## boron nitride (110) (F-43m) on a silicon carbide (111)B (F-43m) substrate, fit 3
ML-r2SCAN+rVV10 with HSE06 band edges results
hole barrier from the film into the substrate: -1.1 eV

## cesium oxide (0001) (R-3m) on a SnF3(100) (Fm-3m) substrate, fit 2
ML-r2SCAN+rVV10 with HSE06 band edges results
hole barrier from the film into the substrate: 3.2 eV

## indium antimonide (111)A (F-43m) on a molybdenum diselenide (0001) (P6_3/mmc) substrate
ML-r2SCAN+rVV10 with HSE06 band edges results
hole barrier from the film into the substrate: 1.0 eV

## Fd-3m ZnRh2O4(110) on P2/c ScNbO4(010)
ML-r2SCAN+rVV10 with HSE06 band edges results
hole barrier from the film into the substrate: 1.8 eV

## Fm-3m HfO2(110) on P63/mmc InSe(0001)
ML-r2SCAN+rVV10 with HSE06 band edges results
hole barrier from the film into the substrate: -0.7 eV

## F-43m ZnSe(110) on Cmc21 HfGeTe4(010), fit 2
ML-r2SCAN+rVV10 with HSE06 band edges results
hole barrier from the film into the substrate: -1.2 eV

## Ga4GeO8(20-1) (C2/m) on a tantalum oxynitride (111) (P2_1/c) substrate, fit 2
ML-r2SCAN+rVV10 with HSE06 band edges results
hole barrier from the film into the substrate: -1.6 eV

## copper tungsten sulfide (001) (I-42m) on a calcium carbonate (100) (Pnma) substrate
ML-r2SCAN+rVV10 with HSE06 band edges results
hole barrier from the film into the substrate: 1.0 eV

## C2/m Y2Si2O7(010) on F-43m InSb(110)
ML-r2SCAN+rVV10 with HSE06 band edges results
hole barrier from the film into the substrate: -3.3 eV

## PrSF(001) (P4/nmm) on a CdZnTe2(100) (P-4m2) [zincblende (110)] substrate
ML-r2SCAN+rVV10 with HSE06 band edges results
remark: 4f levels left out
hole barrier from the film into the substrate: -1.8 eV

## tellurium dioxide (110) (P4_12_12) on a terbium oxytelluride (101) (I4/mmm) substrate
ML-r2SCAN+rVV10 with HSE06 band edges results
remark: 4f levels left out
hole barrier from the film into the substrate: -2.1 eV

## bismuth oxyselenide (112) (I4/mmm) on a magnesium niobate (110) (Pbcn) substrate, fit 2
ML-r2SCAN+rVV10 with HSE06 band edges results
hole barrier from the film into the substrate: 2.4 eV

## F-43m GaP(100) on P43212 ZnP2(001), fit 2
ML-r2SCAN+rVV10 with HSE06 band edges results
hole barrier from the film into the substrate: 0.5 eV

## tin disulfide (0001) (P-3m1) on an yttrium orthoaluminate (110) (Pnma) substrate, fit 2
ML-r2SCAN+rVV10 with HSE06 band edges results
hole barrier from the film into the substrate: 0.4 eV

## zinc telluride (100) (F-43m) on a gallium nitride (0001)B (P6_3mc) substrate, fit 3
ML-r2SCAN+rVV10 with HSE06 band edges results
hole barrier from the film into the substrate: 1.5 eV

## P21 HfZrO4(001) [ferroelectric hafnia (100)] on Fm-3m Cs2PtCl6(110)
ML-r2SCAN+rVV10 with HSE06 band edges results
hole barrier from the film into the substrate: -0.1 eV

## selenium(10-10) (P3_121) on a MgB9N(10-11) (R-3m) substrate, fit 2
ML-r2SCAN+rVV10 with HSE06 band edges results
hole barrier from the film into the substrate: 0.4 eV

## thulium oxyiodide (001) (P4/nmm) on a chromium nitride (100) (Fm-3m) substrate
ML-r2SCAN+rVV10 with HSE06 band edges results
remark: 4f levels left out
hole barrier from the film into the substrate: -2.2 eV

## silica(001) (P4_12_12) on a TmNiSb(110) (F-43m) substrate
ML-r2SCAN+rVV10 with HSE06 band edges results
remark: 4f levels left out
hole barrier from the film into the substrate: -4.7 eV

## aluminum arsenide (100) (F-43m) on a strontium telluride (100) (Fm-3m) substrate
ML-r2SCAN+rVV10 with HSE06 band edges results
hole barrier from the film into the substrate: 0.4 eV

## potassium manganese fluoride (100) (Pm-3m) on an alumina(100) (C2/m) substrate
ML-r2SCAN+rVV10 with HSE06 band edges results
hole barrier from the film into the substrate: 0.9 eV

## magnesium iodide (0001) (P-3m1) on a cesium tellurium chloride (111) (Fm-3m) substrate
ML-r2SCAN+rVV10 with HSE06 band edges results
hole barrier from the film into the substrate: -0.1 eV

## calcium sulfide (100) (Fm-3m) on a KNdTe2(0001) (R-3m) substrate
ML-r2SCAN+rVV10 with HSE06 band edges results
remark: 4f levels left out
hole barrier from the film into the substrate: -2.8 eV

## zirconium diselenide (0001) (P-3m1) on a lead titanate (100) (Pm-3m) substrate
ML-r2SCAN+rVV10 with HSE06 band edges results
hole barrier from the film into the substrate: 0.1 eV

## Ia-3 Ho2O3(110) on Fm-3m Cs2SnCl6(110)
ML-r2SCAN+rVV10 with HSE06 band edges results
remark: 4f levels left out
hole barrier from the film into the substrate: 2.1 eV

## Bi2Te2S(0001) (R-3m) on a cobalt(II) fluoride (100) (P4_2/mnm) substrate
ML-r2SCAN+rVV10 with HSE06 band edges results
hole barrier from the film into the substrate: 2.4 eV

## Pm-3m KMgF3(100) on F-43m GaP(110)
ML-r2SCAN+rVV10 with HSE06 band edges results
hole barrier from the film into the substrate: -4.2 eV

## Fm-3m PbSe(100) on Pnma YCrO3(110)
ML-r2SCAN+rVV10 with HSE06 band edges results
hole barrier from the film into the substrate: 2.0 eV

## P-4m2 InGaP2(100) [zincblende (110)] on F-43m ScNiSb(100)
ML-r2SCAN+rVV10 with HSE06 band edges results
hole barrier from the film into the substrate: -0.8 eV

## P-3m1 MgCl2(0001) on Pnma GdAlO3(110), fit 3
ML-r2SCAN+rVV10 with HSE06 band edges results
remark: 4f levels left out
hole barrier from the film into the substrate: -1.8 eV

## lithium iodide (110) (Fm-3m) on a hafnium oxide (111) (P2_1/c) substrate
ML-r2SCAN+rVV10 with HSE06 band edges results
hole barrier from the film into the substrate: 2.0 eV

## Ba2NF(10-11) (R-3m) on a CaZnF4(001) (I4_1/a) substrate
ML-r2SCAN+rVV10 with HSE06 band edges results
hole barrier from the film into the substrate: 6.1 eV